# Surrogate-model predictions for known or invented materials

tetragonal NbRu₂Pd (space group #123)
functional: ML-DFT (r2SCAN)
product of resistivity and electron mean free path along the most favourable axis: 6.70 ×10⁻¹⁶ Ω m²

tetragonal Na₆ZrTaBe₄Tl₈ (space group #111)
functional: ML-DFT (r2SCAN)
product of resistivity and electron mean free path along the most favourable axis: 25.4 ×10⁻¹⁶ Ω m²

monoclinic Sr₄RuGa (space group #15)
functional: ML-DFT (r2SCAN)
product of resistivity and electron mean free path along the most favourable axis: 29.5 ×10⁻¹⁶ Ω m²

orthorhombic Pt₆Zn₅P (space group #71)
functional: ML-DFT (r2SCAN)
product of resistivity and electron mean free path along the most favourable axis: 10.9 ×10⁻¹⁶ Ω m²

hexagonal BaNb₃N₆ (space group #193)
functional: ML-DFT (r2SCAN)
product of resistivity and electron mean free path along the most favourable axis: 25.2 ×10⁻¹⁶ Ω m²

CrFeB (space group C2/m)
functional: ML-DFT (r2SCAN)
product of resistivity and electron mean free path along the most favourable axis: 12.0 ×10⁻¹⁶ Ω m²

orthorhombic YOs₂RhB₂ (space group #29)
functional: ML-DFT (r2SCAN)
product of resistivity and electron mean free path along the most favourable axis: 13.5 ×10⁻¹⁶ Ω m²

Na3Ag11 (space group Immm)
functional: ML-DFT (r2SCAN)
product of resistivity and electron mean free path along the most favourable axis: 12.8 ×10⁻¹⁶ Ω m²

orthorhombic Zr₆NbAu₅ (space group #65)
functional: ML-DFT (r2SCAN)
product of resistivity and electron mean free path along the most favourable axis: 11.9 ×10⁻¹⁶ Ω m²

monoclinic Sc₈N₃Te₃S (space group #8)
functional: ML-DFT (r2SCAN)
product of resistivity and electron mean free path along the most favourable axis: 22.5 ×10⁻¹⁶ Ω m²

Ho4Si2C (space group I4/mmm)
functional: ML-DFT (r2SCAN)
product of resistivity and electron mean free path along the most favourable axis: 141 ×10⁻¹⁶ Ω m²

rhombohedral PtCu₆ (space group #166)
functional: ML-DFT (r2SCAN)
product of resistivity and electron mean free path along the most favourable axis: 9.0 ×10⁻¹⁶ Ω m²

trigonal Er₄CrNi₆GePd₆ (space group #164)
functional: ML-DFT (r2SCAN)
product of resistivity and electron mean free path along the most favourable axis: 19.9 ×10⁻¹⁶ Ω m²

tetragonal Tm₂RuAl (space group #123)
functional: ML-DFT (r2SCAN)
product of resistivity and electron mean free path along the most favourable axis: 13.9 ×10⁻¹⁶ Ω m²

rhombohedral MgZr₂N (space group #160)
functional: ML-DFT (r2SCAN)
product of resistivity and electron mean free path along the most favourable axis: 14.3 ×10⁻¹⁶ Ω m²

SrNi5Sb2 (space group Immm)
functional: ML-DFT (r2SCAN)
product of resistivity and electron mean free path along the most favourable axis: 12.0 ×10⁻¹⁶ Ω m²